ML-r2SCAN+rVV10 predicts that monolayer HfSe2 on Ir(110) has a unrelaxed work of separation of 1.63 J/m².
ML-r2SCAN+rVV10 gives an AuIn2(111) contact to 1L WSSe (S side down) a unrelaxed work of separation of 0.42 J/m².
ML-r2SCAN+rVV10 gives monolayer GaS on ZrSiTe a unrelaxed work of separation of 0.24 J/m².
ML-r2SCAN+rVV10 predicts that a Fe(110) contact to 1L SnO has a unrelaxed work of separation of 1.72 J/m².
ML-r2SCAN+rVV10 predicts that monolayer Bi2Te3 on Zn(0001) has a unrelaxed work of separation of 0.45 J/m².
ML-r2SCAN+rVV10 gives an Y(10-10) contact to 1L GaS a unrelaxed work of separation of 6.24 J/m².
ML-r2SCAN+rVV10 predicts that a WSi2(110) contact to 1L HfSe2 has a unrelaxed work of separation of 0.77 J/m².
ML-r2SCAN+rVV10 predicts that monolayer MoSe2 on Cu(100) has a unrelaxed work of separation of 0.99 J/m².
ML-r2SCAN+rVV10 gives monolayer MoSi2N4 on Mo(111) a unrelaxed work of separation of 0.54 J/m².
ML-r2SCAN+rVV10 predicts that an Au(110) contact to 1L GeSe has a unrelaxed work of separation of 1.11 J/m².
ML-r2SCAN+rVV10 gives monolayer WS2 on IrTe2 a unrelaxed work of separation of 0.30 J/m².
ML-r2SCAN+rVV10 gives a Sb(01-12) contact to 1L WS2 a unrelaxed work of separation of 0.35 J/m².
ML-r2SCAN+rVV10 predicts that monolayer BiOI on Ni(100) has a unrelaxed work of separation of 0.87 J/m².
ML-r2SCAN+rVV10 predicts that monolayer GeS on CuZn(110) has a unrelaxed work of separation of 0.93 J/m².
ML-r2SCAN+rVV10 predicts that a ZrN(100) contact to 1L antimonene has a unrelaxed work of separation of 1.41 J/m².
ML-r2SCAN+rVV10 gives a Pd(111) contact to 1L HfSe2 a unrelaxed work of separation of 1.23 J/m².
ML-r2SCAN+rVV10 predicts that a Hf(0001) contact to 1L PbI2 has a unrelaxed work of separation of 2.65 J/m².
ML-r2SCAN+rVV10 predicts that an Au(111) contact to 1L HfS2 has a unrelaxed work of separation of 0.53 J/m².
ML-r2SCAN+rVV10 predicts that a Ti3C2Cl2 contact to 1L HfS2 has a unrelaxed work of separation of 0.24 J/m².
ML-r2SCAN+rVV10 gives monolayer SnS on Td-MoTe2 a unrelaxed work of separation of 0.33 J/m².
ML-r2SCAN+rVV10 gives a HfN(100) contact to 1L WSe2 a unrelaxed work of separation of 1.15 J/m².
ML-r2SCAN+rVV10 predicts that a graphite contact to 1L MoTe2 has a unrelaxed work of separation of 0.33 J/m².
ML-r2SCAN+rVV10 gives a NbS2 contact to 1L SnS a unrelaxed work of separation of 0.49 J/m².
ML-r2SCAN+rVV10 predicts that a Cu(111) contact to 1L GaS has a unrelaxed work of separation of 0.61 J/m².